Surrogate-model predictions

Ga substituting for O adjacent to a single Y atom replacing La in hexagonal La2O3 was studied in ML-estimated HSE06, where its neutral-state association energy equals 0.55 eV.
The Ga_Si-Sc_Si complex in α-quartz SiO2 was studied in ML-HSE06, where its energy released by the reaction Ga_Si(-1) + Sc_Si(0) → Ga_Si–Sc_Si(-1) equals 0.66 eV.
The nearest-neighbour pair of Cl at an interstitial site and Nb on the W sublattice in 2H-WS2 (space group P63/mmc) was studied in ML-predicted HSE06, where its complex binding energy, Nb_W(-1) + Cl_i(+1) → Nb_W–Cl_i(0) equals 0.93 eV.
Within ML-estimated HSE06, the nearest-neighbour configuration of Fe on the Al sublattice and Fe on the Al sublattice in corundum (Al2O3) is found to have a pair binding energy (Fe_Al(-1) + Fe_Al(0) → Fe_Al–Fe_Al(-1)) of 0.39 eV.
Within surrogate HSE06, Ta substituting for Hf beside a Nb atom occupying a Hf site in polar orthorhombic HfO2 is found to have a complex binding energy with E_F at the host's own trapped hole's level of 0.04 eV.
Within estimated HSE06, I on N's site next to Y on Ga's site in hexagonal GaN is found to have a complex binding energy, I_N(+2) + Y_Ga(0) → I_N–Y_Ga(+2) of 0.15 eV.
Within ML-HSE06, a single P atom replacing Ga in the first coordination shell of interstitial C in β-Ga2O3 is found to have a binding energy associated with P_Ga(0) + C_i(0) → P_Ga–C_i(0) of 1.7 eV.
N on O's site next to Zr on In's site in InGaZnO4 (space group P2/m) (an ordered alloy) was studied in estimated HSE06, where its pair binding energy at total charge 0 equals 0.53 eV.